Estimates from a network trained on simulations for possibly hypothetical materials (not first-principles results).

Sb<sub>2</sub>S<sub>3</sub> (Pccn), (010) slab, from the bulk band edges
functional: ML-r2SCAN meta-GGA
E<sub>vac</sub> − E<sub>VBM</sub>: 5.7 eV

amorphous Dy2Ca2O5 on 4H-SiC
functional: ML-r2SCAN with hybrid band edges
remark: a learned potential made the glass; this method failed a lab check; 4f levels left out
conduction-band edge of Dy<sub>2</sub>Ca<sub>2</sub>O<sub>5</sub> above that of 4H-SiC: -0.4 eV